ML estimates for materials that may not exist:

La3YNi12 [P4/mmm]
functional: ML-r²SCAN
interband contribution to ε2 at 5 eV: 9.3

CaAuIn [F-43m]
functional: ML-r2SCAN+rVV10
interband contribution to ε2 at 5 eV: 4.91

NaAc3GeS3 [Pm-3m]
functional: ML-r²SCAN
interband contribution to ε2 at 5 eV: 5.33

Mg10Cu9GeOs3 [Imma]
functional: ML-r²SCAN
interband contribution to ε2 at 5 eV: 5.50

Co3S2 [Aem2]
functional: ML-r²SCAN
interband contribution to ε2 at 5 eV: 4.66

Al2ZrTe6 [C2/m]
functional: ML-r2SCAN+rVV10
interband contribution to ε2 at 5 eV: 9.4

ordered Zr2Al1.5In1.5CuP4 [I212121]
functional: ML-r²SCAN
interband contribution to ε2 at 5 eV: 11.6

La2NiAu3Ge4 [P-4m2]
functional: ML-r²SCAN
interband contribution to ε2 at 5 eV: 8.07

Ba3Ag2Zn4 [C2/m]
functional: ML-r²SCAN
interband contribution to ε2 at 5 eV: 3.35

Sc3ZnGa14Pd3 [P-3m1]
functional: ML-r²SCAN
interband contribution to ε2 at 5 eV: 7.27

Sc3GaNi2Os [I-42m]
functional: ML-r²SCAN
interband contribution to ε2 at 5 eV: 9.4

Sc2MgPdRh8 [R-3m]
functional: ML-r²SCAN
interband contribution to ε2 at 5 eV: 6.71

Cu10Ag4PtAu8 [P-3m1]
functional: ML-r²SCAN
interband contribution to ε2 at 5 eV: 4.79

Ca2GeSbN [P4/mmm]
functional: ML-r²SCAN
interband contribution to ε2 at 5 eV: 6.93

RaPd8As4 [I4/m]
functional: ML-r²SCAN
interband contribution to ε2 at 5 eV: 5.79

La2Zn3Ge5 [Ibam]
functional: ML-r²SCAN
interband contribution to ε2 at 5 eV: 7.82